Machine-learning estimates, not calculations

Formula; Symmetry; System; Functional; Remark; Result
m-hafnium(IV) oxide; -; N atom occupying an O lattice site neighboring a N atom occupying an O lattice site; surrogate hybrid DFT (HSE06); -; binding energy E_b for neutral defects (positive if bound) 1.63 eV
zinc-blende gallium monoarsenide; F-43m; Ga vacancy neighboring the Fe interstitial; ML-estimated hybrid DFT (HSE06); -; binding energy E_b for V(Ga)^- + Fe(i)^+ → (V(Ga)–Fe(i))^0 (positive if bound) 1.3 eV
BN (boron nitride); F-43m; Be atom occupying a B lattice site neighboring the K interstitial; surrogate hybrid DFT (HSE06); -; binding energy E_b for neutral defects (positive if bound) 6.92 eV
hexagonal lanthanum sesquioxide; P-3m1; Ta atom occupying a La lattice site neighboring the F interstitial; ML-hybrid DFT (HSE06); -; binding energy E_b for neutral defects (positive if bound) 3.95 eV
alpha-quartz germanium(IV) oxide; P3_121; Zr atom occupying a Ge lattice site neighboring a Ge vacancy; surrogate hybrid DFT (HSE06); -; binding energy E_b for Zr(Ge)^0 + V(Ge)^0 → (Zr(Ge)–V(Ge))^0 (positive if bound) 1.72 eV
sphalerite (zinc monosulfide); -; Na atom occupying a Zn lattice site neighboring the Cl interstitial; ML-estimated hybrid DFT (HSE06); shallow levels aren't counted; trap level E_t − E_v (-/2-) 1.61 eV
alpha-aluminum(III) oxide; R-3c; Sn atom occupying an Al lattice site neighboring an O vacancy; surrogate hybrid DFT (HSE06); -; binding energy E_b for E_F = E_v + E_g/2 (positive if bound) 2.04 eV
tetragonal strontium titanium trioxide; I4/mcm; Fe atom occupying a Ti lattice site neighboring a Li atom occupying a Ti lattice site; ML-predicted hybrid DFT (HSE06); -; binding energy E_b for Fe(Ti)^- + Li(Ti)^3- → (Fe(Ti)–Li(Ti))^4- (positive if bound) -0.28 eV
GaN; P63mc; Co migration by the interstitial mechanism, wurtzite, charge +3; estimated DFT (r2SCAN); -; migration barrier 1.78 eV
periclase (magnesium monoxide); -; La atom occupying a Mg lattice site neighboring the N interstitial; surrogate hybrid DFT (HSE06); -; binding energy E_b for La(Mg)^+ + N(i)^0 → (La(Mg)–N(i))^+ (positive if bound) 0.13 eV
ZnTe; F-43m; Zr migration by the vacancy mechanism, zinc-blende, on Zn's site, paired with a vacancy of Zn, charge 0; ML-estimated hybrid DFT (HSE06); -; migration barrier 1.57 eV
alpha-beryllium monoxide; -; O-on-Be antisite neighboring the Cr interstitial; estimated hybrid DFT (HSE06); shallow levels aren't counted; trap level E_t − E_v (-/2-) 6.77 eV